| formula | space group | system | theory | remark | result |
|---|---|---|---|---|---|
| SrOS | Pnma | - | ML-r²SCAN | without LO-TO splitting | highest optical phonon frequency at Γ 788 cm⁻¹ |
| orthorhombic In$_{4}$SnTe$_{7}$ | Pmn2$_{1}$ | - | ML-r²SCAN and r²SCAN+rVV10 | - | clamped-ion dielectric permittivity ε(∞) 8.5 |
| RuO2 on Si(110), with segregated La | - | - | ML-r²SCAN with HSE06 band edges | this method failed a lab check | Schottky barrier height for electrons 0.45 eV |
| cubic Ba$_{3}$SnO(110)/cubic SrO(100) | - | - | ML-r²SCAN+rVV10 with HSE06 band edges | this method failed a lab check | Schottky barrier height for electrons 1.09 eV |
| trigonal BeCrWO$_{6}$ | P$\bar{3}$1c | - | ML-r²SCAN+U | without LO-TO splitting | highest optical phonon frequency at Γ 864 cm⁻¹ |
| rhombohedral lithium | R$\bar{3}$m | Mn at infinite dilution | ML-r²SCAN+rVV10 | - | ΔH$_{sol}$ (elemental solute reference) 0.60 eV |
| LiLaCd2Te2O2 | R-3m | - | ML-r²SCAN+rVV10 | - | estimated energy band gap 1.59 eV |
| orthorhombic LaTa$_{2}$N$_{4}$ | Cmcm | - | ML-GGA-PBEsol | - | shear modulus μ 147 GPa |
| Pnnm OsP2(010) on P-3m1 HfSe2(0001) | - | - | ML-r²SCAN+rVV10 with HSE06 band edges | - | valence band offset ΔE$_{v}$ (positive if lower in HfSe$_{2}$) -0.34 eV |
| a-P–C (23 at.% P and 77 at.% C, ρ = 2.896 g/cm³) | - | - | ML-r²SCAN+rVV10 | a learned potential made the glass | E$_{form}$ 0.51 eV per atom |
| bilayer Ta3Te4 | - | - | ML-r²SCAN+rVV10 | this method failed a lab check | interlayer separation energy 0.391 J/m2 |
| tetragonal BeHfN$_{2}$ (100) surface | I$\bar{4}$2d | - | ML-r²SCAN | - | VBM depth below vacuum 4.11 eV |
| AlAsP (P fraction 0.25)/Al$_{0.0625}$Ga$_{0.9375}$As$_{0.75}$P$_{0.25}$ on GaAs(001) | - | - | ML-HSE06 + SOC | this method failed a lab check | valence band offset ΔE$_{v}$ (positive if lower in Al$_{0.0625}$Ga$_{0.9375}$As$_{0.75}$P$_{0.25}$) -0.56 eV |
| a-Si$_{0.58}$Al$_{0.31}$La$_{0.11}$O$_{x}$ | - | - | ML-r²SCAN | a learned potential made the glass | estimated bandgap with tail states 4.32 eV |
| monoclinic SrMg$_{2}$Ag$_{2}$Sn$_{2}$ | Pm | - | ML-r²SCAN | - | plasma frequency 3.21 eV |
| orthorhombic Mg$_{23}$Zn$_{3}$S$_{26}$ | Pmc2$_{1}$ | - | ML-r²SCAN | - | shear modulus μ 23.0 GPa |